| Formula | Space group | System | Method | Remark | Result |
|---|---|---|---|---|---|
| intermetallic NbRhGa | I4mm | - | ML-DFT (r2SCAN) | - | bulk modulus 199 GPa |
| magnesium iridium silicide (Mg3Ir4Si) | I4/mmm | - | ML-DFT (r2SCAN) | - | bulk modulus 196 GPa |
| BAs(110)–NbAu2 interface | - | - | ML-r²SCAN with HSE06 band edges | this method failed a lab check | electron barrier 1.41 eV |
| intermetallic Li3CaIn4 | R-3m | (0001) facet | ML-r²SCAN+rVV10 | - | surface energy 0.76 J/m2 |
| SnZnAsP | Cc | phosphorus monovacancy, at the allowed chemical potentials that minimize its formation energy | ML-r²SCAN with HSE06 band edges | further charges may be stable | formation energy with Fermi level in mid gap 1.46 eV |
| scandium iron nitride (ScFeN) | F-43m | (100) facet | ML-DFT (r2SCAN) | - | work function 3.05 eV |
| melt-quenched amorphous Ga0.77Ta0.16Sc0.07O0.97N0.46 | - | - | ML-hybrid DFT (HSE06) | a learned potential made the glass | predicted gap with tail states 3.46 eV |
| Sn2CuPtRhZr2 | R3m | tin monovacancy | ML-hybrid DFT (HSE06) | further charges may be stable | transition level above valence band (+1/0) 0.28 eV |